ML-r2SCAN meta-GGA gives NbIn3 (space group I4/mmm) a bulk modulus K of 102 GPa. ML-DFT-LDA gives RbMg₂Si₄As₇ (space group P2₁) a bulk modulus K of 48.4 GPa. ML-r²SCAN+rVV10 predicts that Rb₁₂GaGe₄TaS₁₈ (space group Cm) has a bulk modulus K of 18.8 GPa. ML-r²SCAN+rVV10 predicts that Li₂Te₄Pb₃AuC (space group P6̄m2) has a bulk modulus K of 41.8 GPa. ML-r2SCAN meta-GGA gives Pd72GeSi23 (space group P1) a bulk modulus K of 176 GPa. ML-r²SCAN+rVV10 predicts that C₂₂H₁₆N₆O₁₀Zn (space group P1̄) has a bulk modulus K of 21.4 GPa. ML-r²SCAN+U+rVV10 predicts that Er2Mo3O12 (space group P-1) has a bulk modulus K of 77 GPa. ML-r2SCAN meta-GGA gives Hf₆MnSi₃Tc₂Ni₆ (space group P4/mmm) a bulk modulus K of 183 GPa.